Estimated by a model fitted to DFT

| Compound | Space group | Case | Functional | Migration barrier [eV] |
|---|---|---|---|---|
| monoclinic zirconia | P2_1/c, monoclinic | interstitial copper (Cu_i) diffusion, monoclinic, charge state 0 | ML-DFT-r2SCAN | 1.89 |
| tetragonal zirconium silicate | I4_1/amd, tetragonal | interstitial antimony (Sb_i) diffusion, zircon-type, charge state +3 | ML-estimated DFT-r2SCAN | 1.31 |
| orthorhombic yttrium fluoride | Pnma, orthorhombic | interstitial nitrogen (N_i) diffusion, orthorhombic, charge state -1 | surrogate DFT-HSE06 | 0.83 |
| cubic calcium fluoride | Fm-3m, cubic | calcium-vacancy-assisted migration of calcium-site silicon, fluorite-type, charge state 0 | ML-DFT-r2SCAN | 1.99 |
| gallium arsenide | - | gallium-vacancy-assisted migration of gallium-site manganese, charge state +1 | estimated DFT-HSE06 | 2.32 |
| Si2N2O | Cmc21 | F migration by the interstitial mechanism, orthorhombic, charge +1 | ML-DFT-HSE06 | 1.74 |
| cubic zirconium nitride | Fm-3m, cubic | zirconium-vacancy-assisted migration of zirconium-site rhenium, rock-salt | ML-DFT-r2SCAN | 3.97 |
| cubic cuprous oxide | Pn-3m, cubic | interstitial bromine (Br_i) diffusion, cuprite, charge state +1 | surrogate DFT-HSE06 | 0.49 |
| zinc selenide | - | zinc-vacancy-assisted migration of zinc-site lanthanum, charge state -1 | surrogate DFT-r2SCAN | 1.84 |
| Al2O3 | C2/m | Re migration by the interstitial mechanism, θ-phase, charge +3 | ML-DFT-r2SCAN | 1.41 |
| CdTe | F-43m | B migration by the vacancy mechanism, zinc-blende, on Cd's site, paired with a vacancy of Cd, charge -1 | ML-DFT-HSE06 | 2.17 |
| tetragonal germanium dioxide | P4_2/mnm, tetragonal | germanium-vacancy-assisted migration of germanium-site iron, rutile, charge state 0 | estimated DFT-r2SCAN | 2.99 |